Estimated by a model fitted to DFT

{"compound": "TbZn(100) covered by cubic tantalum nitride (100)", "method": "estimated r²SCAN+rVV10", "work of separation (WoS) [J m⁻²]": 2.82}
{"compound": "calcium fluoride (110) covered by yttrium diboride (10-11)", "method": "estimated r²SCAN+rVV10", "remark": "this method failed a lab check: work of separation", "work of separation (WoS) [J m⁻²]": 1.04}
{"compound": "diplatinum silicide (112) covered by divanadium carbide (010)", "method": "estimated r²SCAN+rVV10", "work of separation (WoS) [J m⁻²]": 3.73}
{"compound": "rhombohedral copper aluminum oxide (11-20) covered by ytterbium disilicide (10-11)", "method": "estimated r²SCAN+rVV10", "remark": "this method failed a lab check: work of separation", "work of separation (WoS) [J m⁻²]": 1.06}